# Values estimated by a neural network for known or invented materials (not calculations)

At the ML-r2SCAN+rVV10 with HSE06 band edges level, a cubic ScSe(100)/orthorhombic GaSe(010) stack (remark: this method failed a lab check) shows an electron barrier of 0.91 eV.
According to ML-r2SCAN+rVV10 with HSE06 band edges, a trigonal ZrTe2(0001)/cubic GaAs(110) stack (remark: this method failed a lab check) has an electron barrier of 1.07 eV.
According to ML-r2SCAN+rVV10 with HSE06 band edges, a hexagonal Sr(10-10)/tetragonal Ba2HfS4(110) stack, lattice match 2 (remark: this method failed a lab check) has an electron barrier of -0.69 eV.
At the ML-r2SCAN+rVV10 with HSE06 band edges level, a fcc Ag(111)/cubic CaS(100) stack (remark: this method failed a lab check) shows an electron barrier of 1.05 eV.
According to ML-r2SCAN+rVV10 with HSE06 band edges, a tetragonal TiAl(110)/tetragonal InGaSb2(100) [zincblende (110)] stack (remark: this method failed a lab check) has an electron barrier of -0.08 eV.
At the ML-r2SCAN+rVV10 with HSE06 band edges level, a cubic HfW2(110)/cubic SiC2N4(111) stack (remark: this method failed a lab check) shows an electron barrier of 2.51 eV.
At the ML-r2SCAN+rVV10 with HSE06 band edges level, Im-3m Fe(110) on R-3 ZnGeO3(0001) (remark: this method failed a lab check) shows an electron barrier of 0.70 eV.
According to ML-r2SCAN+rVV10 with HSE06 band edges, a trigonal ZrTe2(0001)/fluorite-type HgF2(111) stack (remark: this method failed a lab check) has an electron barrier of 0.07 eV.
According to ML-r2SCAN+rVV10 with HSE06 band edges, a bcc Ta(110)/rock-salt MgO(100) stack (remark: this method failed a lab check) has an electron barrier of 2.59 eV.
According to ML-r2SCAN+rVV10 with HSE06 band edges, C2/m CuAl(10-1) on R-3m SnSb2Te4(0001) (remark: this method failed a lab check) has an electron barrier of -0.18 eV.
According to ML-r2SCAN+rVV10 with HSE06 band edges, a fcc Pd(100)/β-Zr2N2S(0001) stack (remark: this method failed a lab check) has an electron barrier of 0.22 eV.
At the ML-r2SCAN+rVV10 with HSE06 band edges level, an orthorhombic PdSi(011)/rhombohedral InF3(01-12) stack (remark: this method failed a lab check) shows an electron barrier of 0.68 eV.